Estimates, from a fitted model

Each compound, then its ML-estimated static dielectric constant
La2Cu2Te2O3 | 19
Ba2Nd0.5Dy0.5NbCe0.018O6.04 | 42
DyNbSiO<sub>6</sub> | 18
Nd2MgSnO6 | 18
Hg0.36Ba2Ca2Cr3.64O8.13 | 16
Sr2ZnIr2O7 | 16
BaTaO<sub>2</sub>P | 51
Sr<sub>2</sub>CdSi<sub>2</sub>S<sub>7</sub> (P-42<sub>1</sub>m, #113) | 9